Approximate values from a learned model (not simulated directly).

Calculations on the (100) face of Sr3Ca6Co8Ni4As12 [C2/m] with ML-DFT (r2SCAN) yield an E_surf of 0.93 J m-2. With ML-DFT (r2SCAN), we obtain for Mg6Be3Sb3Ir10Pd2 [I-4m2] an estimated bandgap energy of 0.00 eV. Calculations on amorphous Te69Mg14Fe9Li8 oxynitride with 20% N with ML-r2SCAN+rVV10 (remark: a learned potential made the glass) yield a Young's modulus (Y) of 51.8 GPa. Calculations on CsPbBr3(100) (Pm-3m) deposited on SrSe(100) (Fm-3m) with ML-r2SCAN+rVV10 with HSE06 band edges yield a valence band offset ΔEv (positive if lower in SrSe) of 0.53 eV. Calculations on Sn3Se4 [P63/m] with ML-r2SCAN+D4 yield an estimated bandgap energy of 0.13 eV. Calculations on the β-Al1.25Ga0.75O3/β-Al0.25In0.25Ga1.5O3 interface on a (−201) β-Al1.5In0.5O3 substrate with an ML model of a dielectric-dependent hybrid + spin-orbit coupling (remark: this method failed a lab check) yield a valence band offset ΔEv (positive if lower in β-Al0.25In0.25Ga1.5O3) of -0.39 eV. With ML-r2SCAN+rVV10 with HSE06 band edges, we obtain for substitutional Tm on the Zn site (Tm_{Zn}) in Zn4Te3Se [P-43m] (at the defect's most favorable μ limit) (remark: further charges may be stable) a formation energy ΔEf with the Fermi level at the center of the bandgap of 1.45 eV. Calculations on the (001) face of ZnIr3Pt2 [P2/m] with ML-RPBE yield a RPBE adsorption energy of H of -0.17 eV. With ML-r2SCAN+rVV10 with HSE06 band edges, we obtain for InF3(10-11) (R-3c) contacted by MoP(10-10) (P-6m2) (remark: this method failed a lab check) an electron Schottky barrier of 1.22 eV. With ML-r2SCAN+rVV10, we obtain for monolayer BiOBr on graphite an unrelaxed work of separation W_sep of 0.26 J m-2. With ML-r2SCAN+rVV10, we obtain for Ge38Te19Se43 glass (at.%) (remark: a learned potential made the glass) a Young's modulus (Y) of 21.1 GPa. Calculations on BaAg2SiTe2Se2 [C2] with ML-r2SCAN and r2SCAN+rVV10 yield a static k value of 13.5.